ML estimates for known or invented materials (not simulated directly):

Calculations on the (001) surface of NdY4Si4Se in Pmmn with ML-r²SCAN+rVV10 yield a work function φ of 2.83 eV.
With an ML model of a dielectric-dependent hybrid with spin–orbit coupling, we obtain for PbHf0.25Sn0.75O3/LaSc0.25Y0.75O3 on KNbO3(001) (remark: this method failed a lab check) a conduction band lineup (second layer measured from the first layer) of 3.00 eV.
With ML-r²SCAN+U+rVV10, we obtain for RbPb2CdBr8 in P-1 a predicted bandgap of 0.04 eV.
Calculations on MoCrSbO6 in P42nm with ML-r²SCAN+U yield an elastic shear modulus of 110 GPa.